Compound, Symmetry, Theory, VB spin-splitting coefficient α [eV Å]
C12H7HgF5N, P-1, ML-r2SCAN + spin-orbit coupling, 0.0000
B5H11Cl3GaO, P-1, ML-r2SCAN + spin-orbit coupling, 0.0000
KB2H3Br5Cl5O3, P21/c, ML-r2SCAN + spin-orbit coupling, 0.0000
Si18H15B5O, P-1, ML-r2SCAN + spin-orbit coupling, 0.0000
Ba6K2Ge4Te5, C2, ML-r2SCAN + spin-orbit coupling, 0.1541
BaSeO4, I41/a, ML-r2SCAN + spin-orbit coupling, 0.0000
ordered CdTe0.5S0.5, I-42d, ML-r2SCAN + spin-orbit coupling, 0.0971
Mo2K3O7Br, P63/mmc, ML-r2SCAN + spin-orbit coupling, 0.0000